Formula, Method, Remark, Ideal work of separation (W_sep) [J m-2]
Fm-3m Ag(100) grown on P42/mnm SnO2(100), ML-r²SCAN+rVV10, this method failed a lab check, 1.0
Pm-3m HoHg(111) grown on Fm-3m BaSe(100), ML-r²SCAN+rVV10, this method failed a lab check, 1.0
Fm-3m TiN(100) on P21/c Ca3WO6(010), ML-r²SCAN+rVV10, this method failed a lab check, 1.5
Fm-3m HoS(100) grown on Pnma GeSe(100), ML-r²SCAN+rVV10, this method failed a lab check, 0.9